# A fitted model's guesses for possibly hypothetical materials

With ML-r2SCAN meta-GGA, we obtain for amorphous 37In2O3-38.4SnO2-24.7ZrO2 (mol%) (remark: a learned potential made the glass) a static dielectric constant of 16.9. Calculations on amorphous As18Te11Se71 with ML-r2SCAN meta-GGA (remark: a learned potential made the glass) yield a static dielectric constant of 12.3.